orthorhombic Sc<sub>4</sub>NiO<sub>8</sub> in Cmmm, #65, for T = 300 K; ML-r2SCAN+U; lattice thermal conductivity without isotope scattering: 17 W/mK